Output of a DFT surrogate for real and hypothetical materials

With ML-HSE06 + SOC, we obtain for Al0.5625Ga0.4375Sb/Zn0.875Mg0.125Se on GaSb(001) (remark: this method failed a lab check) a VBO (first layer relative to the second layer) of 1.14 eV.

Calculations on GaAs0.3125Sb0.6875/InAs on In0.5625Al0.4375As(001) with ML-HSE06 + SOC (remark: this method failed a lab check) yield a VBO (first layer relative to the second layer) of 0.41 eV.

With ML-HSE06 + SOC, we obtain for CdS0.8125Se0.1875/In0.0625Al0.3125Ga0.625As0.125Sb0.875 on InP(001) (remark: this method failed a lab check) a VBO (first layer relative to the second layer) of -1.88 eV.

With ML-HSE06 + SOC, we obtain for GaSb/In0.5625Al0.4375As on GaAs0.8125Sb0.1875(001) (remark: this method failed a lab check) a VBO (first layer relative to the second layer) of 1.17 eV.

With ML-HSE06 + SOC, we obtain for Si0.28125Ge0.65625Sn0.0625/Si on Ge(001) (remark: this method failed a lab check) a VBO (first layer relative to the second layer) of 0.39 eV.

Calculations on Al0.1875Ga0.8125As0.625P0.375/Si0.65625Ge0.34375 on Ge(110) with ML-HSE06 + SOC (remark: this method failed a lab check) yield a VBO (first layer relative to the second layer) of -0.36 eV.

With ML-HSE06 + SOC, we obtain for Al0.125Ga0.875N/In0.1875Al0.25Ga0.5625N on GaN(0001) (remark: this method failed a lab check) a VBO (first layer relative to the second layer) of -0.13 eV.

Calculations on GaN/Cd0.1875Zn0.8125O on ZnO(0001) with ML-HSE06 + SOC (remark: this method failed a lab check) yield a VBO (first layer relative to the second layer) of -0.12 eV.

Calculations on Si0.5625Ge0.4375/Si0.96875Ge0.03125 on Si(110) with ML-HSE06 + SOC (remark: this method failed a lab check) yield a VBO (first layer relative to the second layer) of 0.44 eV.

Calculations on In0.1875Ga0.8125As0.625Sb0.375/CdS0.625Te0.375 on AlSb(001) with ML-HSE06 + SOC (remark: this method failed a lab check) yield a VBO (first layer relative to the second layer) of 0.94 eV.

With ML-HSE06 + SOC, we obtain for Si0.8125Ge0.1875/In0.875Al0.125P on InP(001) (remark: this method failed a lab check) a VBO (first layer relative to the second layer) of 0.59 eV.

With ML-HSE06 + SOC, we obtain for GaAs/GaN on Al0.6875Ga0.3125N(0001) (remark: this method failed a lab check) a VBO (first layer relative to the second layer) of 0.95 eV.

With ML-HSE06 + SOC, we obtain for Al0.75Ga0.25As/GaAs on InAs(110) (remark: this method failed a lab check) a VBO (first layer relative to the second layer) of -0.38 eV.

Calculations on In0.375Al0.625N/In0.1875Al0.8125N on GaN(10−10) with ML-HSE06 + SOC (remark: this method failed a lab check) yield a VBO (first layer relative to the second layer) of 0.27 eV.

Calculations on MgS/Al0.75Ga0.25As0.75Sb0.25 on ZnSe(001) with ML-HSE06 + SOC (remark: this method failed a lab check) yield a VBO (first layer relative to the second layer) of -2.49 eV.

Calculations on Si0.375Ge0.59375Sn0.03125/Ge on Si(001) with ML-HSE06 + SOC (remark: this method failed a lab check) yield a VBO (first layer relative to the second layer) of -0.32 eV.

With ML-HSE06 + SOC, we obtain for ZnSe0.875Te0.125/Al0.875Ga0.125As on GaAs0.25P0.75(110) (remark: this method failed a lab check) a VBO (first layer relative to the second layer) of -0.28 eV.

Calculations on In0.3125Ga0.6875P/Al0.8125Ga0.1875P on GaAs(001) with ML-HSE06 + SOC (remark: this method failed a lab check) yield a VBO (first layer relative to the second layer) of 0.36 eV.

Calculations on In0.125Al0.875As0.0625P0.125Sb0.8125/Al0.875Ga0.125Sb on GaSb(001) with ML-HSE06 + SOC (remark: this method failed a lab check) yield a VBO (first layer relative to the second layer) of -0.11 eV.

Calculations on Al0.9375Ga0.0625As/In0.125Al0.875P on In0.375Al0.3125Ga0.3125P(110) with ML-HSE06 + SOC (remark: this method failed a lab check) yield a VBO (first layer relative to the second layer) of 0.47 eV.

With ML-HSE06 + SOC, we obtain for In0.4375Ga0.5625As0.25P0.75/In0.3125Al0.6875As on GaAs(001) (remark: this method failed a lab check) a VBO (first layer relative to the second layer) of -0.07 eV.

Calculations on CdTe/Hg0.125Cd0.875Te on MgTe(001) with ML-HSE06 + SOC (remark: this method failed a lab check) yield a VBO (first layer relative to the second layer) of -0.08 eV.

With ML-HSE06 + SOC, we obtain for InAs/In0.4375Al0.3125Ga0.25As on InP(001) (remark: this method failed a lab check) a VBO (first layer relative to the second layer) of 0.29 eV.

With ML-HSE06 + SOC, we obtain for ZnSe0.3125Te0.6875/In0.75Al0.25As on InP(001) (remark: this method failed a lab check) a VBO (first layer relative to the second layer) of -0.09 eV.

With ML-HSE06 + SOC, we obtain for In0.1875Ga0.8125As/GaAs0.0625P0.9375 on In0.125Al0.875As(001) (remark: this method failed a lab check) a VBO (first layer relative to the second layer) of 0.20 eV.

Calculations on Ge/Zn0.75Mg0.25Se0.9375Te0.0625 on Zn0.75Cd0.25Se(001) with ML-HSE06 + SOC (remark: this method failed a lab check) yield a VBO (first layer relative to the second layer) of 1.58 eV.

Calculations on Al0.4375Ga0.5625N/In0.375Al0.625N on AlN(10−10) with ML-HSE06 + SOC (remark: this method failed a lab check) yield a VBO (first layer relative to the second layer) of -0.45 eV.

With ML-HSE06 + SOC, we obtain for InAs0.9375P0.0625/Al0.75Ga0.25As0.8125Sb0.1875 on InP(001) (remark: this method failed a lab check) a VBO (first layer relative to the second layer) of 0.20 eV.

With ML-HSE06 + SOC, we obtain for Ge0.90625Sn0.09375/Si0.59375Ge0.40625 on GaAs0.8125Sb0.1875(001) (remark: this method failed a lab check) a VBO (first layer relative to the second layer) of 0.43 eV.

With ML-HSE06 + SOC, we obtain for In0.1875Al0.125Ga0.6875As0.625P0.375/Al0.6875Ga0.3125As0.875P0.125 on Ge(110) (remark: this method failed a lab check) a VBO (first layer relative to the second layer) of 0.23 eV.

With ML-HSE06 + SOC, we obtain for Mg0.0625Zn0.9375O/In0.0625Al0.6875Ga0.25N on AlN(10−10) (remark: this method failed a lab check) a VBO (first layer relative to the second layer) of 0.51 eV.

With ML-HSE06 + SOC, we obtain for AlAs/ZnS0.5Se0.5 on GaP(001) (remark: this method failed a lab check) a VBO (first layer relative to the second layer) of 0.83 eV.